Values estimated by a neural network for materials that may not exist (not calculations)

With ML-r2SCAN+rVV10, we obtain for SnMg3Na2As4 (P6_3mc, no. 186) an estimated band-gap energy of 0.37 eV.